Estimated by a model fitted to DFT

Task: estimate the ML-r2SCAN result for germanium interstitial migration in ZnTe [F-43m, #216] (zinc-blende, q=0).
Answer: migration barrier 0.56 eV

Task: estimate the ML-HSE06 result for a nickel dopant on an indium site neighboring a sulfur dopant on an oxygen site in cubic In2O3.
Answer: E_bind (energy released on pairing) for Ni_In^{•} + S_O^{••} → (Ni_In–S_O)^{•••} 2.31 eV

Task: estimate the ML-estimated HSE06 result for an antimony dopant on an indium site neighboring a tellurium dopant on a phosphorus site in zinc-blende InP (remark: shallow levels aren't counted).
Answer: (0/+) donor level above the valence band 1.33 eV

Task: estimate the ML-estimated HSE06 result for a silver dopant on an aluminum site neighboring a rhenium dopant on an aluminum site in α-Al2O3.
Answer: E_bind (energy released on pairing) for Ag_Al′′ + Re_Al^{×} → (Ag_Al–Re_Al)′′ 0.29 eV